Properties predicted by machine learning for possibly hypothetical materials:

C7H6Cl2OS [P212121], (101) surface, from the bulk band edges / ML-r2SCAN / VBM depth below vacuum 6.0 eV